Compound  Symmetry  Functional  Bulk modulus [GPa]
Mg(AgCN)2  C2/c, monoclinic  ML-r²SCAN  63